Estimated by a model fitted to DFT

{"compound": "gallium(III) nitride", "system": "Cl_N-O_i pair", "method": "surrogate hybrid DFT (HSE06)", "complex binding energy (positive means attraction) for (Cl_N-O_i)⁰ from Cl_N²⁺ + O_i²⁻ [eV]": 2.48}
{"compound": "bixbyite In2O3", "space_group": "Ia-3", "system": "Y on In's site next to interstitial C", "method": "ML-predicted hybrid DFT (HSE06)", "complex binding energy (positive means attraction) for (Y_In-C_i)²⁺ from Y_In⁰ + C_i²⁺ [eV]": 0.25}